Approximate values from a learned model for materials that may not exist (not simulated directly):

* Rb₃Nd₂Th₃Re₃N₁₄ (space group No. 11): ML-r²SCAN CBM effective mass 1.63 m₀
* PbP₄O₁₂ (space group No. 5): ML-r²SCAN CBM effective mass 1.19 m₀
* Zn₅BeGa₂Al₁₀O₂₄ (space group No. 5), carriers: electrons: ML-HSE06 with spin-orbit coupling where it matters, over all directions CBM effective mass 0.39 m₀
* KPb2CeBr8 (space group P2/m): ML-r2SCAN+U+rVV10 CBM effective mass 30 m₀
* Mg2SrTeO6 (space group Fm-3m): ML-r²SCAN CBM effective mass 0.39 m₀
* YH₂Br (space group No. 121): ML-r2SCAN+rVV10 CBM effective mass 0.99 m₀
* Rb8AsP3S10 (space group R-3c): ML-r2SCAN+rVV10 CBM effective mass 3.2 m₀
* B8 beryllium sulfide: ML-r²SCAN CBM effective mass 0.36 m₀
* Tl₈YBi₇O₁₆ (space group No. 109): ML-r2SCAN+rVV10, without spin-orbit coupling, over all directions CBM effective mass 0.44 m₀
* NiTi₁₁O₂₄ (space group No. 150): ML-r2SCAN+U CBM effective mass 6.6 m₀
* Cs₄SnO₄ (space group No. 14): ML-r2SCAN+rVV10 CBM effective mass 0.43 m₀
* C₁₂H₃₀IKN₆O₆ (space group No. 148): ML-r2SCAN+rVV10 CBM effective mass 0.89 m₀
* SrMoO₄ (strontium molybdate) (space group No. 88): ML-HSE06 with spin-orbit coupling where it matters, over all directions CBM effective mass 2.42 m₀
* Ag₂Mg₃I₈ (space group No. 12): ML-r2SCAN+rVV10 CBM effective mass 0.35 m₀
* C₆HF₃N₄ (space group No. 19): ML-r2SCAN+rVV10 CBM effective mass 7.1 m₀
* MnGa₄GeSi₃O₁₅ (space group No. 11), carriers: electrons: ML-HSE06 with spin-orbit coupling where it matters, over all directions CBM effective mass 0.43 m₀